{"compound": "Ca4Ti2O7F2", "space_group": "P21/c", "system": "interstitial O, in the growth that favours it most", "method": "ML-r²SCAN with HSE06 band edges", "remark": "further charges may be stable", "formation energy with Fermi level in mid gap [eV]": 1.68}
{"compound": "MgCd3Te4", "space_group": "Amm2", "system": "Tb on Cd's site, in the growth that favours it most", "method": "ML-r²SCAN+rVV10 with HSE06 band edges", "remark": "further charges may be stable", "formation energy with Fermi level in mid gap [eV]": 0.94}
{"compound": "Zn2SiO4 phase II", "system": "Cl in an interstitial position", "method": "an ML model of the study of a defect (r²SCAN, against HSE06's band edges)", "remark": "further charges may be stable", "defect's formation energy in mid-gap, under the growth that favours it [eV]": 5.01}
{"compound": "Ag2CdGeTe3Se", "space_group": "Cm", "system": "interstitial H", "method": "an ML model of the study of a defect (r²SCAN+rVV10, against HSE06's band edges)", "remark": "further charges may be stable", "defect's formation energy in mid-gap, under the growth that favours it [eV]": 1.47}
{"compound": "Ca3Ge2P4", "space_group": "#14", "system": "C replacing P, in the growth that favours it most", "method": "ML-r²SCAN with HSE06 band edges", "remark": "further charges may be stable", "formation energy with Fermi level in mid gap [eV]": 2.27}
{"compound": "ScV8In7O32", "space_group": "#62", "system": "interstitial In, in the growth that favours it most", "method": "ML-r²SCAN with HSE06 band edges", "remark": "further charges may be stable", "formation energy with Fermi level in mid gap [eV]": 0.43}
{"compound": "Zn2BeO3", "space_group": "#44", "system": "In replacing Zn, in the growth that favours it most", "method": "ML-r²SCAN with HSE06 band edges", "remark": "further charges may be stable", "formation energy with Fermi level in mid gap [eV]": 0.00}
{"compound": "Zn3BeSe4", "space_group": "#121", "system": "Al replacing Zn, in the growth that favours it most", "method": "ML-r²SCAN with HSE06 band edges", "remark": "further charges may be stable", "formation energy with Fermi level in mid gap [eV]": -0.02}